Machine-learning estimates, not calculations

## Tl(0001) on YB6(111) (calcium hexaboride structure)
estimated r²SCAN+rVV10 results
remark: this method has passed no lab check, and failed one on pairs that react
work of separation: 0.7 J/m²